Machine-learning estimates, not calculations

| crystal | space group | case | method | remark | location of ε(+3/+1) above the valence band edge [eV] |
|---|---|---|---|---|---|
| monoclinic HfO2 | P21/c | Se at an O site beside N at an O site | ML-HSE06 | shallow levels aren't counted | 1.76 |